Predictions of a model fitted to DFT (not calculations)

TiSnO3 in R-3
functional: ML-r2SCAN+rVV10 shifted to the HSE06 gap
photon energy at which the direct absorption coefficient reaches 10 μm⁻¹: 3.13 eV

Al(110) on top of CrB(010), coincidence cell 3
functional: ML-r2SCAN+rVV10
ΔΦ (Al relative to CrB): -0.07 eV

GeAsSbO₆ in P3, trigonal
functional: ML-r2SCAN
longitudinal speed of sound: 4.79 km/s

NaPbB₅O₉ in P2₁/c, monoclinic
functional: ML-r2SCAN
estimated band gap volume deformation potential: -1.87 eV

MgSi₂ in R3̄m, rhombohedral
functional: ML-r2SCAN
θ_D (from mean phonon frequency): 495 K

Zn₂SnGeAs₄ in I4̄, tetragonal
functional: ML-r2SCAN+rVV10 and r2SCAN
conduction-band Fröhlich electron–phonon coupling constant: 0.039

Sr(001) on LaScO3(100) (orthorhombic perovskite structure)
functional: ML-r2SCAN+rVV10
remark: this method failed a lab check
W_ad (capped at 2γ_metal): 0.84 J m-2

SrYAgS₂Se in Cmcm, orthorhombic, 300 K
functional: ML-r2SCAN+rVV10
Γ_4ph as a percentage of Γ_total for heat-carrying phonons: 14.7